Machine-learning estimates for possibly hypothetical materials (not calculations).

ML-r2SCANh gives Al3ZnGe3O10 (Cmc21) an electronic dielectric constant of 2.98. ML-r2SCAN+rVV10 predicts that AgCuSiSe3(110) surface (Cc) has an ionisation energy of 5.36 eV.